Properties predicted by machine learning for materials that may not exist (not simulated directly):

We ran ML-HSE06 on SrZnAsF (#166) and found that its predicted band gap is 1.6 eV. We ran ML-HSE06 on C10H10BrNO3S (P-1) and found that its predicted band gap is 4.2 eV. We ran ML-HSE06 on MgGa4SnIrRh (#38) and found that its predicted band gap is 0.0 eV. When Ba2Zr2H6Pt5 (Pm) is calculated with ML-HSE06, the predicted band gap is 0.0 eV.